Surrogate-model predictions

Fd-3m ScNi2(111) on Fm-3m Co2MnSn(111) by ML-estimated r²SCAN+rVV10 -> work of separation per unit area 4.31 J m⁻²